# Learned estimates of DFT results for possibly hypothetical materials (not simulated directly)

formula; symmetry; method; elastic constant (C33) [GPa]
Zr5S8; C2/m; ML-r2SCAN+rVV10; 126
La3CeMg3Si9Ir7; Imma; ML-r2SCAN; 242
Ba3Ca3Ru4O14; P1; ML-r2SCAN; 220
Bi4PtTe2P; P2/m; ML-r2SCAN+rVV10; 75
MnSiIn2; I4/mmm; ML-r2SCAN; 111
MgHg2AlS4; I-4; ML-r2SCAN; 70
LiAl4Ag3Te6S2; P1; ML-r2SCAN+rVV10; 65
Ta2PtSe6; P-31m; ML-r2SCAN+rVV10; 50
AsWSeTe3; Pm; ML-r2SCAN+rVV10; 53
Sr2Al2Sn3; C2/m; ML-r2SCAN; 73
SbCa2Zn2Si2; R-3m; ML-r2SCAN+rVV10; 90
AuMo3Te2Se6; P-6m2; ML-r2SCAN+rVV10; 55
RaMg14ZnO16; P4/mmm; ML-r2SCAN; 261
Cr6Pt5; Cmmm; ML-r2SCAN; 287
Ta7InCo4As8; C2/m; ML-r2SCAN; 227
Y6Zn3Ga6Fe2Cu3Ge2; C2; ML-r2SCAN; 160
Ni2Sb3S; Pm; ML-r2SCAN; 164
LaIn3O4; Pca2_1; ML-r2SCAN+rVV10; 121
Sc6Ta6In11Rh10; Pmn21; ML-r2SCAN; 205
C19H16Ta2O4; P3; ML-r2SCAN+rVV10; 24
V3Br7; Cmce; ML-r2SCAN+rVV10; 31
Mg3Te2Se; Cc; ML-r2SCAN+rVV10; 65
FePtCuC; R3m; ML-r2SCAN; 373
IrIn3; Pnma; ML-r2SCAN; 145